Q: What does ML-DFT-r2SCAN give for the yttrium palladium germanide Y2PdGe3 (Fmmm)?
A: The modulus of rigidity (G) is 50 GPa.

Q: What does ML-DFT-r2SCAN give for the rubidium potassium gold oxide RbK2AuO2 (Pnnm)?
A: The high-frequency relative permittivity is 3.25.

Q: What does ML-DFT-r2SCAN give for Hf in dilute solid solution in Mn (Fm-3m)?
A: The heat of solution with respect to the pure elemental solute is 0.13 eV.

Task: estimate the ML-DD-RSH-CAM result for Y5Ta2Ti5Nb3O30 (P-31c).
Answer: predicted E_gap 5.37 eV